Output of a DFT surrogate for real and hypothetical materials (not simulated directly):

ML-r2SCAN+rVV10 with HSE06 band edges run on cubic ZrN(100) on top of cubic SrTiO3(110) (remark: this method failed a lab check) finished: Schottky barrier height for electrons = 0.1 eV
ML-r2SCAN+rVV10 with HSE06 band edges run on I4/mmm Pt2Si(112) on F-43m ZnS(110) (remark: this method failed a lab check) finished: Schottky barrier height for electrons = 1.6 eV
ML-r2SCAN+rVV10 with HSE06 band edges run on I4/m Nb5Te4(100) on F-43m AlSb(111)A, fit 3 (remark: this method failed a lab check) finished: Schottky barrier height for electrons = 1.0 eV
ML-r2SCAN+rVV10 with HSE06 band edges run on Pm-3m Ba3SnO(110) on C2/c CaGa4O7(100) (remark: this method failed a lab check) finished: Schottky barrier height for electrons = 0.5 eV
ML-r2SCAN+rVV10 with HSE06 band edges run on Pm-3n V3Sn(110) on F-43m BeS(110) (remark: this method failed a lab check) finished: Schottky barrier height for electrons = 1.2 eV
ML-r2SCAN+rVV10 with HSE06 band edges run on hexagonal LaZn5(0001) on top of SnSe(010) (Cmcm) (remark: this method failed a lab check) finished: Schottky barrier height for electrons = 0.0 eV
ML-r2SCAN+rVV10 with HSE06 band edges run on cubic ScSe(100) on top of rhombohedral B(01-12) (remark: this method failed a lab check) finished: Schottky barrier height for electrons = 1.4 eV
ML-r2SCAN+rVV10 with HSE06 band edges run on P4/mmm FePt(001) on P42/mnm MnO2(110) (remark: this method failed a lab check) finished: Schottky barrier height for electrons = 0.2 eV
ML-r2SCAN+rVV10 with HSE06 band edges run on R-3m Pt2Te3(0001) on P-4m2 InGaSb2(112) [zincblende (110)] (remark: this method failed a lab check) finished: Schottky barrier height for electrons = 0.1 eV
ML-r2SCAN+rVV10 with HSE06 band edges run on cubic NdSe(100) on top of hexagonal CdS(0001)A (remark: this method failed a lab check; 4f levels left out) finished: Schottky barrier height for electrons = -0.2 eV
ML-r2SCAN+rVV10 with HSE06 band edges run on Pm-3m TbHg(110) on Pnma BaCO3(100) (remark: this method failed a lab check; 4f levels left out) finished: Schottky barrier height for electrons = 1.5 eV
ML-r2SCAN+rVV10 with HSE06 band edges run on tetragonal Sn(101) on top of orthorhombic perovskite BaTiO3(100) (remark: this method failed a lab check) finished: Schottky barrier height for electrons = 0.3 eV
ML-r2SCAN+rVV10 with HSE06 band edges run on cubic ScSb(100) on top of rhombohedral NaInSe2(10-14) (remark: this method failed a lab check) finished: Schottky barrier height for electrons = 0.2 eV
ML-r2SCAN+rVV10 with HSE06 band edges run on L12 TmIn3(110) on top of pyrochlore La2Sn2O7(100) (remark: this method failed a lab check; 4f levels left out) finished: Schottky barrier height for electrons = 0.4 eV
ML-r2SCAN+rVV10 with HSE06 band edges run on tetragonal TiAl3(112) on top of rhombohedral BiAlO3(11-20) (remark: this method failed a lab check) finished: Schottky barrier height for electrons = 0.7 eV
ML-r2SCAN+rVV10 with HSE06 band edges run on orthorhombic Y3Ge4(001) on top of orthorhombic Ca2Ga2O5(010) (remark: this method failed a lab check) finished: Schottky barrier height for electrons = 0.5 eV
ML-r2SCAN+rVV10 with HSE06 band edges run on monoclinic Pd5B2(100) on top of cubic CuI(110) (remark: this method failed a lab check) finished: Schottky barrier height for electrons = 1.8 eV
ML-r2SCAN+rVV10 with HSE06 band edges run on Fm-3m Pt(100) on I-42d CaGeN2(110) (remark: this method failed a lab check) finished: Schottky barrier height for electrons = 2.5 eV
ML-r2SCAN+rVV10 with HSE06 band edges run on antifluorite Ir2P(110) on top of orthorhombic Cd2GeAs4(001) (remark: this method failed a lab check) finished: Schottky barrier height for electrons = 0.6 eV
ML-r2SCAN+rVV10 with HSE06 band edges run on tetragonal W2B(001) on top of half-Heusler HoNiSb(110) (remark: this method failed a lab check; 4f levels left out) finished: Schottky barrier height for electrons = 0.1 eV
ML-r2SCAN+rVV10 with HSE06 band edges run on cubic HfC(100) on top of rhombohedral Ga2O3(0001), coincidence cell 2 (remark: this method failed a lab check) finished: Schottky barrier height for electrons = 1.0 eV
ML-r2SCAN+rVV10 with HSE06 band edges run on P42/mnm RuO2(110) on Pbca ZnAs(001), fit 2 (remark: this method failed a lab check) finished: Schottky barrier height for electrons = 0.8 eV
ML-r2SCAN+rVV10 with HSE06 band edges run on Fm-3m Ag(111) on P3221 SiO2(10-10) (remark: this method failed a lab check) finished: Schottky barrier height for electrons = 4.0 eV
ML-r2SCAN+rVV10 with HSE06 band edges run on cubic TiN(100) on top of rhombohedral Ba3Nb2O8(01-15) (remark: this method failed a lab check) finished: Schottky barrier height for electrons = 1.1 eV